Compound  Space group  Method  Phonon zero-point energy E_ZP [meV per atom]
SrCaSi  P4/nmm  ML-r²SCAN  28